rhombohedral Mg₂Ni₃As (R3̄m) was studied in ML-r2SCAN, where its plasma energy ħω_p (r2SCAN) equals 4.41 eV. Within ML-r2SCAN, hexagonal YAg₂Ga (P6₃/mmc) is found to have an ω_p of 4.67 eV. Within ML-r2SCAN, rhombohedral Pt₃AlB (R3̄c) is found to have an ω_p of 4.26 eV. triclinic V₂Pd₁₃ (P1̄) was studied in ML-r2SCAN, where its ω_p equals 2.92 eV. orthorhombic TaVNi₄Ir₂ (Amm2) was studied in ML-r2SCAN, where its ω_p equals 2.19 eV. Within ML-r2SCAN, tetragonal MgZr₄Ru₅ (P4/mmm) is found to have an ω_p of 4.87 eV. cubic Ru₃Ge₂ (P4₁32) was studied in ML-r2SCAN, where its ω_p equals 1.80 eV. Within ML-r2SCAN, monoclinic Ni₃Ru₂Mo₄ (C2/m) is found to have an ω_p of 4.09 eV. Hf2GaN (R-3m) was studied in ML-r2SCAN, where its ω_p equals 4.60 eV. hexagonal Th₂Ag₆Ga₃ (P6̄2m) was studied in ML-r2SCAN, where its ω_p equals 3.26 eV. Within ML-r2SCAN, orthorhombic La₂₄Zn₂Co₅Te₅ (Pmm2) is found to have an ω_p of 1.50 eV. Ba21Sc6Ge21Pt7Au5 (C2/m) was studied in ML-r2SCAN, where its ω_p equals 1.42 eV. Within ML-r2SCAN, tetragonal Ga₅Ge₄Bi (P4/mmm) is found to have an ω_p of 8.07 eV. Within ML-r2SCAN, monoclinic NiPdP (P2₁/m) is found to have an ω_p of 4.27 eV. Within ML-r2SCAN, cubic ZrFe₂Zn₂₀ (Fd3̄m) is found to have an ω_p of 2.87 eV. Ti5Zr3N (P63/mcm) was studied in ML-r2SCAN, where its ω_p equals 2.31 eV. Within ML-r2SCAN, Sc2TaCo9 (R-3m) is found to have an ω_p of 2.91 eV. Within ML-r2SCAN, rhombohedral Sr₂Ag₂Zn₁₅ (R3̄m) is found to have an ω_p of 4.72 eV. cubic Sc₂PdZn (Fm3̄m) was studied in ML-r2SCAN, where its ω_p equals 5.04 eV. Within ML-r2SCAN, Ti2NbZn14Rh (P2221) is found to have an ω_p of 2.87 eV. Within ML-r2SCAN, from the Fermi surface, V5Ga3 (P63/mcm) is found to have a mean plasma energy ħω_p of 1.54 eV. Within ML-r2SCAN, hexagonal Ti₃BeB₄N (P6̄m2) is found to have a plasma energy ħω_p (r2SCAN) of 3.46 eV. Within ML-r2SCAN, BrCuAgSi2 (I-4m2) is found to have an ω_p of 3.94 eV. Within ML-r2SCAN, hexagonal TiNiSb (P6̄2m) is found to have an ω_p of 1.74 eV.